Estimates from a network trained on simulations (not calculations).

## C4 Hf3 Ta1 (space group Pm-3m), (211)-oriented surface
ML-r2SCAN meta-GGA results
WF: 3.40 eV